Machine-learning estimates, not calculations

TiSe(10-10) on a fcc Co(111) substrate; estimated r2SCAN+rVV10; work of interfacial separation: 2.66 J m-2
rhombohedral GeTe(11-20) on a SrCaSi(100) substrate; estimated r2SCAN+rVV10; work of interfacial separation: 1.24 J m-2
SnTe(100) on a LiCl(100) substrate; estimated r2SCAN+rVV10; work of interfacial separation: 0.24 J m-2
interface between Be(0001) and β-gallia-type Ga<sub>2</sub>O<sub>3</sub>(010); estimated r2SCAN+rVV10 (remark: this method failed a lab check: a work of adhesion's change between two substrates); work of separation (WoS): 2.29 J m-2
R-3m KPrS2(10-14) on R-3m RbTbS2(10-14); estimated r2SCAN+rVV10; work of interfacial separation: 1.02 J m-2
P21/m TaS3(10-2) on P4/nmm LiOH(001); estimated r2SCAN+rVV10 (remark: this method failed a lab check: work of separation); work of interfacial separation: 0.19 J m-2
YNi<sub>2</sub>(110) on a Ti<sub>9</sub>Se<sub>2</sub>(100) substrate; estimated r2SCAN+rVV10; work of interfacial separation: 3.87 J m-2
ferroelectric orthorhombic HfO<sub>2</sub>(210) on a MgNb<sub>2</sub>O<sub>6</sub>(100) substrate; estimated r2SCAN+rVV10; work of interfacial separation: 2.23 J m-2
Pm(0001) on an AlSb(110) substrate; estimated r2SCAN+rVV10 (remark: this method failed a lab check: work of separation); work of interfacial separation: 1.87 J m-2
Nb<sub>3</sub>Au(110) on a WN(0001) substrate; estimated r2SCAN+rVV10; work of interfacial separation: 5.86 J m-2
interface between Ca(001) and ZrSiO<sub>4</sub>(100); estimated r2SCAN+rVV10 (remark: this method failed a lab check: a work of adhesion's change between two substrates); work of separation (WoS): 1.36 J m-2
OsSi(100) on a Sr<sub>4</sub>P<sub>2</sub>O(001) substrate; estimated r2SCAN+rVV10; work of interfacial separation: 2.55 J m-2
WC(10-10) on a NdS<sub>2</sub>(100) substrate; estimated r2SCAN+rVV10 (remark: this method failed a lab check: work of separation); work of interfacial separation: 1.62 J m-2
Pm-3m Cu3Au(110) on Pnma ScAlO3(001); estimated r2SCAN+rVV10 (remark: this method failed a lab check: work of separation); work of interfacial separation: 1.42 J m-2
interface between Pd(111) and B-ended Ta<sub>2</sub>B(001); estimated r2SCAN+rVV10 (remark: this method has passed no lab check, and failed one on pairs that react); work of separation (WoS): 4.38 J m-2
CoAl(110) on a RuTe<sub>2</sub>(110) substrate; estimated r2SCAN+rVV10 (remark: this method failed a lab check: work of separation); work of interfacial separation: 1.85 J m-2
RuO<sub>2</sub>(100) on a Zr<sub>3</sub>GeO<sub>8</sub>(101) substrate; estimated r2SCAN+rVV10 (remark: this method failed a lab check: work of separation); work of interfacial separation: 1.75 J m-2
Ni<sub>3</sub>Se<sub>2</sub>(10-11) on a Ta<sub>2</sub>Ni(110) substrate; estimated r2SCAN+rVV10; work of interfacial separation: 3.61 J m-2
Sr(0001) on a NiTe<sub>2</sub>(0001) substrate; estimated r2SCAN+rVV10; work of interfacial separation: 1.48 J m-2
PdCoO<sub>2</sub>(01-12) on a Pt<sub>3</sub>Ge<sub>2</sub>(100) substrate; estimated r2SCAN+rVV10; work of interfacial separation: 2.02 J m-2
MoSe<sub>2</sub>(0001) on a Na<sub>2</sub>S<sub>5</sub>(110) substrate; estimated r2SCAN+rVV10; work of interfacial separation: 0.2 J m-2
Cmcm Pd3Te2(110) on I4/mcm Hf2Si(101); estimated r2SCAN+rVV10; work of interfacial separation: 3.61 J m-2
CaCrO<sub>4</sub>(101) on a Ba<sub>3</sub>P<sub>4</sub>(010) substrate; estimated r2SCAN+rVV10; work of interfacial separation: 0.98 J m-2
Ba<sub>2</sub>ZrO<sub>4</sub>(110) on a RbErO<sub>2</sub>(0001) substrate; estimated r2SCAN+rVV10; work of interfacial separation: 0.23 J m-2
TaRu(110) on a V(110) substrate; estimated r2SCAN+rVV10; work of interfacial separation: 5.12 J m-2
K<sub>2</sub>MgH<sub>4</sub>(001) on a Cu<sub>2</sub>ZnSnSe<sub>4</sub>(100) substrate; estimated r2SCAN+rVV10; work of interfacial separation: 0.57 J m-2
C2/m Pt3Si(10-1) on Fm-3m Rh2P(110); estimated r2SCAN+rVV10; work of interfacial separation: 3 J m-2
V<sub>3</sub>Sb(111) on a Sr<sub>2</sub>NI(0001) substrate; estimated r2SCAN+rVV10 (remark: this method failed a lab check: work of separation); work of interfacial separation: 0.58 J m-2
Sc<sub>3</sub>InN(110) on an AlInN<sub>2</sub>(010) [wurtzite (10-10)] substrate; estimated r2SCAN+rVV10 (remark: this method failed a lab check: work of separation); work of interfacial separation: 2.62 J m-2
YRh<sub>2</sub>(100) on an YGe<sub>3</sub>(010) substrate; estimated r2SCAN+rVV10; work of interfacial separation: 3.42 J m-2
ZrC(100) on a MgWO<sub>4</sub>(11-1) substrate; estimated r2SCAN+rVV10 (remark: this method failed a lab check: work of separation); work of interfacial separation: 1.51 J m-2
Te(10-10) on a LaYO<sub>3</sub>(001) substrate; estimated r2SCAN+rVV10; work of interfacial separation: 0.71 J m-2